Neural-network predictions for possibly hypothetical materials.

compound & space group & case & theory & remark & result \\
\hline
LiZn3InS5 (lithium zinc indium sulfide) & I-4, no. 82 & P substituting for S (P_{S}) & an ML model of the study of a defect (r2SCAN+rVV10, against HSE06's band edges, with one trapped carrier's self-interaction removed) & further charges may be stable & mid-gap defect formation energy in the most favourable chemical-potential limit 1.15 eV \\
MgZnO2 (magnesium zinc oxide) & P3m1, no. 156 & Se substituting for Mg (Se_{Mg}) & an ML model of the study of a defect (r2SCAN, against HSE06's band edges, with one trapped carrier's self-interaction removed) & further charges may be stable & mid-gap defect formation energy in the most favourable chemical-potential limit 2.48 eV \\
Al4SnS7 (aluminum tin sulfide) & Pc, no. 7 & Al on the Sn site (Al_{Sn}), at the defect's most favorable μ limit & ML-r2SCAN+rVV10 with HSE06 band edges & further charges may be stable & defect formation enthalpy with the Fermi energy at midgap 1.42 eV \\
CdTeP2 & I-42d, no. 122 & P on the Te site (P_{Te}), at the defect's most favorable μ limit & ML-r2SCAN with HSE06 band edges & further charges may be stable & defect formation enthalpy with the Fermi energy at midgap 0.37 eV \\
Cu2HgGeSeS3 & Cm & Y on Hg's site, in the growth that favours it most & ML-r2SCAN with HSE06 band edges & further charges may be stable & defect formation enthalpy with the Fermi energy at midgap 1.17 eV \\
Ga3AlO6 & P63/mcm & Al vacancy, in the growth that favours it most & ML-r2SCAN with HSE06 band edges & further charges may be stable & defect formation enthalpy with the Fermi energy at midgap 5.15 eV \\
CdSiAs2 & I-42d & Si on As's site, in the growth that favours it most & ML-r2SCAN with HSE06 band edges & further charges may be stable & defect formation enthalpy with the Fermi energy at midgap 0.83 eV \\
Sc2In4S9 (scandium indium sulfide) & P-3c1, no. 165 & Sc on the In site (Sc_{In}), at the defect's most favorable μ limit & ML-r2SCAN with HSE06 band edges & further charges may be stable & defect formation enthalpy with the Fermi energy at midgap -0.02 eV \\
sillenite Bi12GeO20 & - & interstitial N atom (N_{i}) & an ML model of the study of a defect (r2SCAN, against HSE06's band edges, with one trapped carrier's self-interaction removed) & further charges may be stable & mid-gap defect formation energy in the most favourable chemical-potential limit 4.31 eV \\
Ga2Al4O9 (gallium aluminum oxide) & P-3c1, no. 165 & interstitial H atom (H_{i}) & an ML model of the study of a defect (r2SCAN, against HSE06's band edges, with one trapped carrier's self-interaction removed) & further charges may be stable & mid-gap defect formation energy in the most favourable chemical-potential limit 1.49 eV \\
Sb2O3 & Iba2, no. 45 & interstitial Zr atom (Zr_{i}), at the defect's most favorable μ limit & ML-r2SCAN with HSE06 band edges & further charges may be stable & defect formation enthalpy with the Fermi energy at midgap 4.25 eV \\
pyrochlore Y2Pt2O7 & - & Ti substituting for Y (Ti_{Y}) & an ML model of the study of a defect (r2SCAN, against HSE06's band edges) & further charges may be stable & mid-gap defect formation energy in the most favourable chemical-potential limit 1.58 eV \\
SnGe7Te8 & R3m, no. 160 & interstitial H atom (H_{i}), at the defect's most favorable μ limit & ML-r2SCAN+rVV10 with HSE06 band edges & further charges may be stable & defect formation enthalpy with the Fermi energy at midgap 1.57 eV \\
AgZnInSe3 (silver zinc indium selenide) & Cm, no. 8 & Sr substituting for Ag (Sr_{Ag}), at the defect's most favorable μ limit & ML-r2SCAN+rVV10 with HSE06 band edges & further charges may be stable & defect formation enthalpy with the Fermi energy at midgap 1.45 eV \\
Ba4Sc7HfZr4AsS23 & P1 & Zr vacancy, in the growth that favours it most & ML-r2SCAN+rVV10 with HSE06 band edges & further charges may be stable & defect formation enthalpy with the Fermi energy at midgap 2.28 eV \\
MgSnO3 & R-3 & N on Sn's site & an ML model of the study of a defect (r2SCAN, against HSE06's band edges, with one trapped carrier's self-interaction removed) & further charges may be stable & mid-gap defect formation energy in the most favourable chemical-potential limit 5.68 eV \\
PbSiS3 & C2/m, no. 12 & As substituting for Pb (As_{Pb}), at the defect's most favorable μ limit & ML-r2SCAN+rVV10 with HSE06 band edges & further charges may be stable & defect formation enthalpy with the Fermi energy at midgap 0.80 eV \\
ZnIn2O4 (zinc indium oxide) & Fd-3m, no. 227 & N substituting for In (N_{In}), at the defect's most favorable μ limit & ML-r2SCAN with HSE06 band edges & further charges may be stable & defect formation enthalpy with the Fermi energy at midgap 4.33 eV \\
Cu2Al2Te3S & C2, no. 5 & Si substituting for Al (Si_{Al}), at the defect's most favorable μ limit & ML-r2SCAN+rVV10 with HSE06 band edges & further charges may be stable & defect formation enthalpy with the Fermi energy at midgap 1.25 eV \\
Hf2N2S & P-3m1 & interstitial H, in the growth that favours it most & ML-r2SCAN with HSE06 band edges & further charges may be stable & defect formation enthalpy with the Fermi energy at midgap 1.44 eV \\
HgS (mercury sulfide) & P3_221, no. 154 & Se substituting for S (Se_{S}), at the defect's most favorable μ limit & ML-r2SCAN+rVV10 with HSE06 band edges & further charges may be stable & defect formation enthalpy with the Fermi energy at midgap 0.03 eV \\
GdAlO3 & Pnma & Gd vacancy, in the growth that favours it most & ML-r2SCAN with HSE06 band edges & further charges may be stable & defect formation enthalpy with the Fermi energy at midgap 0.09 eV \\
W7MoSe16 (tungsten molybdenum selenide) & P-6m2, no. 187 & vanadium substituting for W, at the defect's most favorable μ limit & ML-r2SCAN+rVV10 with HSE06 band edges & further charges may be stable & defect formation enthalpy with the Fermi energy at midgap -0.17 eV \\
Hf3TiO8 (hafnium titanium oxide) & P-1, no. 2 & interstitial Se atom (Se_{i}) & an ML model of the study of a defect (r2SCAN, against HSE06's band edges) & further charges may be stable & mid-gap defect formation energy in the most favourable chemical-potential limit 5.13 eV \\